We used a machine-learned model to estimate what the named method would give for every value below; these are not calculations or measurements. Some random noise has been added.

The surrogate r2SCAN meta-GGA value of the relaxed separation energy per unit area for polar orthorhombic hafnia-type HfO2(210) coated with Pd(111), with 13.1 atoms of phosphorus per square nanometre at the boundary (remark: not checked against measurements) is about 0.48 J/m2.
[surrogate HSE06 hybrid DFT] The capture energy (drop in energy on adding one neutral interstitial to the neutral cluster) for diamond-cubic germanium (Fd-3m) containing the F_i defect attached to the Al4V cluster is 3.1 eV.
Based on surrogate HSE06 hybrid DFT, the complex binding energy (positive if bound) for neutral pair from neutral constituents for the S_O–H_i center in wurtzite BeO (P63mc) is estimated at about -0.2 eV.
The surrogate HSE06 hybrid DFT result for the binding energy (positive if they attract) (between neutral defects) of a Mo–B defect pair (Mo_In–B_i) in CuAu-I ordered In0.5Ga0.5As (P-4m2, compositionally ordered alloy) is 1.7 eV.
[surrogate HSE06 hybrid DFT] The binding energy (positive if they attract) (between neutral defects) for a complex of Ge-site Li and Ge-site Cd in zinc-blende Si0.5Ge0.5 (F-43m, atomically ordered alloy) is 1.8 eV.
Evaluating the binding energy (positive if they attract) (between neutral defects) for a defect pair of a substitutional Li impurity at the Ge site and Cr at an interstitial site in zinc-blende Si0.5Ge0.5 (F-43m, long-range-ordered alloy) with surrogate HSE06 hybrid DFT gives about 2.20 eV.
This section concerns the In(101)/HfN(001) stack with a sheet density of 8.0e14 fluorine atoms per cm² between the layers (remark: not checked against measurements), whose relaxed work of separation (impurity left on the energetically preferred surface) in surrogate r2SCAN meta-GGA is about 0.4 J/m2.
